Machine-learning estimates, not calculations

When Mn at the Hf position adjacent to a Li interstitial defect (Mn<sub>Hf</sub>–Li<sub>i</sub>) in Hf1 O2 in Pca2<sub>1</sub>, #29 is calculated with ML-estimated HSE (remark: shallow levels aren't counted), the transition level above valence band (+3/+2) is 0.52 eV.